Mg2VPt9 (P4/mmm), (001) face by ML-DFT-r2SCAN → work function φ 4.70 eV
ordered MgTe0.75Se0.25 (R3m), lithium substituting for magnesium (LiMg), defect formation energy minimized over growth conditions by ML-r²SCAN+rVV10 with HSE06 band edges (remark: further charges may be stable) → defect formation enthalpy with the Fermi energy at midgap 0.22 eV
film of Y3Ge4(001) on Cu2CdSiS4(010) by ML-r²SCAN+rVV10 (remark: this method failed a lab check) → W_sep 1.07 J/m^2
film of CaF2(110) on LaSF(001), fit 2 by ML-r²SCAN+rVV10 (remark: this method failed a lab check) → W_sep 0.46 J/m^2
PuAu3 (Pm-3m), (111) face by ML-DFT-r2SCAN → energy of oxygen adsorption with the regularized-restored SCAN (r²SCAN) functional -0.56 eV
K3La2USe6 (C2/m) by ML-DFT-HSE06 → predicted bandgap energy 1.39 eV
ordered Mg3Sb0.5As1.5 (Ia-3), (111) face, from the bulk band edges by ML-r²SCAN+rVV10 → ionization potential 4.41 eV
Si17C18 (R3) by ML-DFT-r2SCAN → total (electronic + ionic) dielectric constant 9.8
CuZn2AsO6 (R3) by ML-r²SCAN+U → CBM effective mass 8.7 m_0
ThAgZn (P63/mmc) by ML-DFT-r2SCAN → E_f -0.20 eV atom⁻¹
film of PdCoO2(0001) on TiO2(101) [I41/amd], fit 2 by ML-r²SCAN+rVV10 (remark: this method failed a lab check) → W_sep 2.06 J/m^2
TiCd (P63/mmc), (10-12) face by ML-DFT-r2SCAN → work function φ 3.98 eV
MgSb2O4 (P42/mbc), gallium substituting for antimony (GaSb), defect formation energy minimized over growth conditions by ML-r²SCAN with HSE06 band edges (remark: further charges may be stable) → defect formation enthalpy with the Fermi energy at midgap 1.68 eV
SrZnGe (P-6m2) by ML-DFT-r2SCAN → E_f -0.59 eV atom⁻¹
CdAl5 (P6/mmm), (10-10) face by ML-r²SCAN+rVV10 → surface energy γ 0.86 J/m^2
BaTiO3 (R3m), V on O's site by ML-r²SCAN with HSE06 band edges (remark: further charges may be stable) → donor level (+/0) above E_v 3.03 eV
Al0.9375Ga0.0625As0.1875Sb0.8125/In0.25Al0.75As0.75Sb0.25, (001) orientation, at the in-plane lattice constant of InP by ML-HSE06 with spin–orbit coupling (remark: this method failed a lab check) → E_c(In0.25Al0.75As0.75Sb0.25) - E_c(Al0.9375Ga0.0625As0.1875Sb0.8125) -0.03 eV
ZnO/InxAl1−xN (x = 0.1875), (0001) orientation, at the in-plane lattice constant of Al0.3125Ga0.6875N by ML-HSE06 with spin–orbit coupling (remark: this method failed a lab check) → E_v(ZnO) - E_v(In0.1875Al0.8125N) 0.42 eV
AgH4F5 (I41/a) by ML-DFT-r2SCAN → effective mass of holes 20.3 m_0
Sb2Te2Se(0001)/CuAlS2(110) heterointerface by ML-r²SCAN+rVV10 with HSE06 band edges → E_v(Sb2Te2Se) - E_v(CuAlS2) 0.95 eV
VN(100)/PbI2 monolayer contact by ML-r²SCAN+rVV10 → work of adhesion W_adh for rigid separation 0.29 J/m^2
KF(100)/cubic Li3TaO4(100) heterointerface by ML-r²SCAN+rVV10 with HSE06 band edges → E_v(KF) - E_v(Li3TaO4) -2.01 eV
I4/mmm Ba2SnO4(001) on Ibam Ba2ZnAs2(110) by ML-r²SCAN+rVV10 (remark: this method failed a lab check) → W_sep 0.55 J/m^2
amorphous Ge22Te62S16 by ML-r²SCAN+rVV10 (remark: a learned potential made the glass) → Young's modulus E 19.3 GPa